Machine-learning estimates, not calculations

We ran ML-HSE06 on C on Ga's site next to P on Ga's site in wurtzite GaN in P63mc (remark: shallow levels aren't counted) and found that its ε(+3/+1) measured down from the conduction band edge is 0.94 eV. We ran surrogate HSE06 on Nb in place of one Zn atom beside substitutional Lu on the In sublattice in crystalline InGaZnO4, with Ga and Zn ordered in rows and found that its binding energy of the +3 complex is 0.12 eV. We ran ML-predicted r2SCAN on Se_int^+1 in wurtzite AlN and found that its migration enthalpy is 1.45 eV. We ran surrogate HSE06 on a single C atom replacing O with a single Cd atom replacing Ge as its nearest neighbour in rutile GeO2 and found that its binding energy in the neutral charge state is 4.07 eV. When Zn at a site normally held by Sn next to substitutional Y on the Sn site in litharge-type SnO is calculated with ML-predicted HSE06, the binding energy (positive if they attract) (Fermi level at the conduction band's bottom) is 0.61 eV. We ran ML-estimated r2SCAN on the S_O-V_O pair carrying total charge -2 in ZrO2 in P21/c (monoclinic) and found that its migration barrier is 3.02 eV. When Ca on Ti's site next to Si on O's site in anatase TiO2 is calculated with ML-predicted HSE06 (remark: shallow levels aren't counted), the transition level for 0/-1 relative to the VBM is 3.28 eV. When S migration by the interstitial mechanism in Y2O3 in Ia-3 (bixbyite, charge +2) is calculated with ML-predicted HSE06, the energy barrier for diffusion (excluding formation) is 1.64 eV. We ran estimated HSE06 on a nearest-neighbor pair of a Ge atom occupying a Be site and B at a Be site in wurtzite BeO (remark: shallow levels aren't counted) and found that its position of the +1/-1 level above the VBM is 6.95 eV. We ran estimated HSE06 on interstitial N with one Ca atom in place of a host Hf atom as its nearest neighbour in polar orthorhombic HfO2 and found that its binding energy evaluated at the host's own trapped hole's level is 0.06 eV. When the Pt_Si-Ni_i complex in diamond cubic Si in Fd-3m is calculated with ML-HSE06, the binding energy of the neutral pair is 0.53 eV. We ran estimated HSE06 on substitutional S on the N sublattice next to interstitial N in orthorhombic Si2N2O and found that its fixed-charge binding energy for S_N(+1) + N_i(+1) → S_N–N_i(+2) is -1.41 eV. When substitutional P on the Ge site and a single Cd atom replacing Ge side by side in diamond-cubic Ge in Fd-3m is calculated with ML-HSE06, the binding energy of the neutral pair is 1.75 eV. When substitutional Ta on the Ga site next to interstitial K in β-Ga2O3 is calculated with ML-HSE06, the binding energy (positive if they attract) (Ta_Ga(+2) + K_i(+1) → Ta_Ga–K_i(+3)) is -0.67 eV. We ran ML-predicted HSE06 on the Zr_Si substitutional defect with a single O interstitial as its nearest neighbour in β-Si3N4 and found that its binding energy when E_F lies at the conduction band's bottom is -0.68 eV. When a single S atom replacing As and H at an interstitial site side by side in zinc-blende AlAs in F-43m is calculated with ML-predicted HSE06, the binding energy at E_F = the conduction band's bottom is 0.85 eV. When Ti_i^+1 in SiC (4H) is calculated with surrogate r2SCAN, the diffusion barrier is 2.89 eV. When the C_Si-Ni_Si complex in zinc-blende SiGe in F-43m (an ordered alloy) is calculated with surrogate HSE06, the binding energy with the Fermi level at the conduction band's bottom is 0.12 eV. When interstitial Cr next to interstitial O in α-quartz SiO2 in P3221 is calculated with ML-predicted HSE06, the binding energy (positive if they attract) (Cr_i(+1) + O_i(-1) → Cr_i–O_i(0)) is 3.49 eV. We ran surrogate HSE06 on Nb on Si's site next to Ta on Si's site in hafnon, HfSiO4 (remark: shallow levels aren't counted) and found that its 0/-1 charge-state transition energy above the VBM is 5.56 eV. When Cl(i) [-1] in MgO in Fm-3m (rock-salt) is calculated with ML-r2SCAN, the hopping barrier for long-range diffusion is 1.46 eV. When substitutional As on the In sublattice next to an O_i interstitial in zinc-blende InP is calculated with ML-estimated HSE06, the binding energy with pair and constituents neutral is 0.45 eV. When interstitial F in the first coordination shell of S on the O sublattice in c-In2O3 is calculated with surrogate HSE06, the pair binding energy for a Fermi level at the host's own trapped hole's level is 1.41 eV. We ran ML-r2SCAN on diffusing As interstitials [0] in diamond and found that its migration enthalpy is 4.21 eV.